Machine-learning estimates, not calculations

At the surrogate HSE06 level, the As_Si–F_Si pair in 4H-carborundum (remark: shallow levels aren't counted) shows a transition level above valence band (+2/+1) of 1.47 eV.
According to estimated HSE06, the Cd_Hf–Nᵢ pair in monoclinic hafnium(IV) oxide (remark: shallow levels aren't counted) has a transition level above valence band (-3/-5) of 4.14 eV.